Predictions of a model fitted to DFT for real and hypothetical materials (not simulated directly)

compound; space group; functional; energy of cohesion [eV/atom]
Co3MnRb12Sb3Cl38; P2_12_12; ML-r²SCAN+rVV10; 3.15
BaCaIn8Ir2; R-3m; ML-r2SCAN; 3.54
TaVCoPt; P-4; ML-r2SCAN; 6.13
AgCu3O2; P-3m1; ML-r2SCAN; 3.79
KSr2P; R-3m; ML-r2SCAN; 2.69
MgHf15Si16; Cm; ML-r2SCAN; 6.14
LiBC2O4F2; Cmcm; ML-r2SCAN; 5.54
RaYbI4; P2/m; ML-r²SCAN+rVV10; 3.48
Mg4Lu3; I4/mmm; ML-r2SCAN; 2.87
Cs2PbZn2As4; C2/m; ML-r²SCAN+rVV10; 2.67
CaYAs4Ru2; Cm; ML-r2SCAN; 4.57
CsCaGa2Te12Ir4; Cmm2; ML-r²SCAN+rVV10; 3.91